Estimated by a model fitted to DFT

| Compound | Functional | Remark | Work of separation [J m⁻²] |
|---|---|---|---|
| SrS(100)/SrMoO4(001) | estimated r²SCAN+rVV10 | - | 0.44 |
| Cu3Ge(100)/InSb(111)A | estimated r²SCAN+rVV10 | this method failed a lab check: work of separation | 1.17 |
| SrO(100)/BaZrO3(100) | estimated r²SCAN+rVV10 | - | 1.3 |
| InTe(100)/Zr3Al3C5(0001) | estimated r²SCAN+rVV10 | - | 1.62 |
| FeP2(101)/RuS2(100) | estimated r²SCAN+rVV10 | - | 2.93 |
| CuAl2(101)/LaMg(100) | estimated r²SCAN+rVV10 | - | 2.39 |
| LaMg2(100)/RbN3(001) | estimated r²SCAN+rVV10 | this method failed a lab check: work of separation | 0.8 |
| SrGa4(101)/KTaO3(100) | estimated r²SCAN+rVV10 | this method failed a lab check: work of separation | 0.6 |